{"compound": "Sn2Ge2Te3", "space_group": "R-3m", "system": "(01-15) surface", "method": "ML-r2SCAN+rVV10", "workfunction [eV]": 4.4}
{"compound": "MnTiSb", "space_group": "P4/nmm, no. 129", "system": "(001) surface", "method": "ML-r²SCAN", "workfunction [eV]": 3.7}
{"compound": "FeHfSrCaGeN2H", "space_group": "P4/nmm, no. 129", "system": "(001) surface", "method": "ML-r²SCAN", "workfunction [eV]": 1.7}
{"compound": "ScMg5Ga6", "space_group": "Immm", "system": "(010) surface", "method": "ML-r²SCAN", "workfunction [eV]": 3.9}
{"compound": "TiNi9Ge2", "space_group": "Cmmm", "system": "(110) surface", "method": "ML-r²SCAN", "workfunction [eV]": 4.5}
{"compound": "RhCu2La2", "space_group": "P4/mbm, no. 127", "system": "(301) surface", "method": "ML-r2SCAN+rVV10", "workfunction [eV]": 2.9}
{"compound": "Al2Fe2Si3", "space_group": "Fmm2, no. 42", "system": "(010) surface", "method": "ML-r²SCAN", "workfunction [eV]": 4.5}
{"compound": "KGe3Si2", "space_group": "C2/m", "system": "(111) surface", "method": "ML-r2SCAN+rVV10", "workfunction [eV]": 3.8}